To the reader: each result here is what a machine-learned model estimates the named functional would give, not a calculation or measurement. Some random noise has been added.

The value we adopt for the ML-estimated r²SCAN work of adhesion (energy per area to part the interface into relaxed surfaces, leaving the impurity where the energy is lower) of the interface between Ni(001) and TiO2(110) (rutile type) containing chlorine at a dose of 9.1e14 cm^-2 (remark: not checked against measurements) is about 0.0 J/m2.
Method: ML-estimated r²SCAN; property: interfacial work of separation; structure: W(110) on bixbyite-type Sc2O3(110) with titanium at 0.44 monolayer coverage where the two meet (remark: not checked against measurements); value: about 2.4 J/m2.
Our ML-estimated r²SCAN+rVV10 estimate of the relaxed work of separation (cost per unit area of detaching the film, with the impurity on the more favourable face) for the Sn(100)/FeB-type TiSi(001) boundary decorated with carbon at a dose of 2.8e14 cm^-2 (remark: this method has passed no lab check, and failed one on pairs that react) is 1.5 J/m2.
With the ML-estimated r²SCAN functional, the film-substrate work of separation (including relaxation, with the impurity remaining on the surface where it is more stable) for Cu(001) on ζ-Fe2N-type V2C(111) with 5.6 atoms of phosphorus per square nanometre where the two meet (remark: not checked against measurements) works out to about 1.93 J/m2.
We report the ML-estimated r²SCAN relaxed adhesion energy (work per area to split the interface, minimized over which surface keeps the impurity) for Mo(110) in contact with Mo-terminated cubic perovskite-type SrMoO3(001) across an interface containing 6.4 atoms/nm² of chlorine (remark: not checked against measurements) as 0.4 J/m2.
The entry for the interface between Ru(0001) and Zr-terminated aluminium diboride-type ZrB2(0001) containing 6.4 atoms/nm² of fluorine (remark: not checked against measurements) records the ML-estimated r²SCAN impurity-modified work of separation as about 1.00 J/m2.
The ML-estimated r²SCAN functional places the relaxed film-substrate work of separation for ZrO2(100) (polar orthorhombic hafnia type) coated with Rh(001), with fluorine impurities at 1.1e15 cm⁻² at the boundary (remark: not checked against measurements) at 1.0 J/m2.
Next is Bi(0001) in contact with zircon-type ZrSiO4(101) across an interface containing zirconium impurities at 1.1e15 cm⁻² (remark: this method failed a lab check: a work of adhesion's change between two substrates), where ML-estimated r²SCAN+rVV10 puts the relaxed work of separation (impurity left on the energetically preferred surface) at 1.8 J/m2.
ML-estimated r²SCAN+rVV10 puts the relaxed film-substrate work of separation for the TiN(001)/CrB-type VB(111) interface after the addition of 5.7 atoms/nm² of fluorine (remark: this method has passed no lab check, and failed one on pairs that react) at 1.1 J/m2.
In the case of Al3Sc(111) on rhombohedral trifluoride-type AlF3(01-12) with 4.2 atoms of carbon per square nanometre where the two meet (remark: this method failed a lab check: a work of adhesion's change between two substrates), the relaxed work of separation (cost per unit area of detaching the film, with the impurity on the more favourable face) from ML-estimated r²SCAN+rVV10 is 0.8 J/m2.
System: Au(111) deposited over a sheet density of 1.3e15 hydrogen atoms per cm² on Pt-terminated delafossite-type PtCoO2(0001) (remark: this method has passed no lab check, and failed one on pairs that react); functional: ML-estimated r²SCAN+rVV10; relaxed adhesion energy (work per area to split the interface, minimized over which surface keeps the impurity): 0.7 J/m2.
For reference, the ML-estimated r²SCAN+rVV10 work of adhesion (energy per area to part the interface into relaxed surfaces, leaving the impurity where the energy is lower) for an interface holding boron at 11.3 atoms per nm² between CuAu(101) and rutile-type ZnF2(110) (remark: this method failed a lab check: a work of adhesion's change between two substrates) is about 0.44 J/m2.
For reference, the ML-estimated r²SCAN+rVV10 interfacial work of separation for Cd(0001) on V-terminated aluminium diboride-type VB2(0001) with boron at a dose of 7.4e14 cm^-2 trapped beneath the film (remark: this method has passed no lab check, and failed one on pairs that react) is 2.1 J/m2.
